Ag3Tm3Sb4 (I-43d) / ML-r²SCAN / electronic part of the relative permittivity (εel): 22.8
PuSO6 (I4/m) / ML-HSE06, on the structure from r2SCAN+U / electronic part of the relative permittivity (εel): 3.50
BiCd2O6As (Cmc21) / ML-HSE06 / electronic part of the relative permittivity (εel): 3.91
CaHfTi2O7 (C2) / ML-r²SCAN / electronic part of the relative permittivity (εel): 4.05
Rh3VSr2O9 (P21/m) / ML-r²SCAN / r2SCAN electronic dielectric constant: 7.34
MgAgLaTe3 (P21/m) / ML-r²SCAN / electronic part of the relative permittivity (εel): 9.2
Ta3RbO8 (P21/m) / ML-r²SCAN / r2SCAN electronic dielectric constant: 3.82
Cs3AgHgGeTe5 (I-42m) / ML-r²SCAN / r2SCAN electronic dielectric constant: 7.15